{"formula": "monolayer α-In₂Se₃ (octahedral In down)/PdBi₂ interface", "xc": "ML-r2SCAN+rVV10", "unrelaxed separation energy per unit area [J/m^2]": 0.49}
{"formula": "Be2HgGeTeS3", "sg": "Cm", "case": "(010) surface", "xc": "an ML model of the study of adsorption in HSE06+D4 (starting from r2SCAN+rVV10's structures)", "E_ads(H) from HSE06+D4 [eV]": 0.60}
{"formula": "La₂MgSc₂In₃", "sg": "#14", "xc": "ML-r²SCAN", "ħω_p [eV]": 1.75}
{"formula": "HfGa3 on ZnO(10-10)", "xc": "ML-r²SCAN", "interface energy [J/m^2]": -0.94}
{"formula": "Sc₈As₇P", "sg": "#216", "case": "paired As-on-Sc and Sc-on-As antisites, charge: 0", "xc": "ML-r²SCAN", "formation energy of a close antisite pair [eV]": 5.30}
{"formula": "NaBa₂O", "sg": "#67", "xc": "ML-r2SCAN+rVV10", "estimated band-gap energy [eV]": 0.00}
{"formula": "Sr₆Al₇As₁₄Pt₃", "sg": "#174", "xc": "ML-r²SCAN", "modulus of rigidity (G) [GPa]": 32.2}
{"formula": "Cd₃Mg/a-SiO₂", "xc": "ML-r²SCAN", "remark": "a learned potential made the glass", "unrelaxed interfacial separation energy per unit area [J/m^2]": 0.46}
{"formula": "Zn₃SiAs₃P", "sg": "#122", "xc": "ML-HSEsol", "remark": "without LO-TO splitting", "ω_max(Γ) [cm-1]": 455}
{"formula": "Sr₂CaBPd₂(110) slab", "sg": "#82", "xc": "ML-RPBE", "ΔE_O (RPBE) [eV]": -2.05}
{"formula": "C₈H₁₁NO₂Se", "sg": "#2", "xc": "ML-r2SCAN+rVV10", "mh [mₑ]": 6.0}
{"formula": "C10H11ClN2OS", "sg": "P-1", "xc": "ML-HSE06", "optical dielectric constant": 2.94}